Surrogate-model predictions

| Compound | Method | Remark | Interface separation energy [J/m^2] |
|---|---|---|---|
| L12 HfIr$_3$ (100)/tetragonal Ba$_4$Sb$_2$O (001) | ML-estimated r2SCAN+rVV10 | this method failed a lab check: work of separation | 1.97 |
| hexagonal Hf (0001)/stannite Ag$_2$ZnSnS$_4$ (001) | ML-estimated r2SCAN+rVV10 | this method failed a lab check: work of separation | 3.17 |